Crystal; Space group; Method; Remark; Result
ML GaS in contact with Zn(0001); -; ML-r2SCAN+rVV10 with HSE06 band edges; this method failed a lab check; electron barrier 0.64 eV
tetragonal InNaTe2 (110); I4/mcm, tetragonal; ML-r2SCAN meta-GGA; -; ionization potential 4.30 eV